* Ir2P(110) [Fm-3m] with a Ba3P4(110) [Fdd2] overlayer: ML-r2SCAN+rVV10 (remark: this method failed a lab check) work per unit area to separate the interface into two free surfaces 1.93 J m⁻²
* Sr2Ca2Nb3O10 (strontium calcium niobium oxide) (space group I4/mmm), (001) slab: ML-r2SCAN+rVV10 work function φ 2.28 eV
* Rb2Ce(PO4)2 (space group P21/c): ML-r2SCAN meta-GGA G 23.6 GPa
* RbGeVSe (space group R3m): ML-r2SCAN meta-GGA direction-averaged coefficient of linear thermal expansion (CLTE) at 300 K 17.6 10⁻⁶/K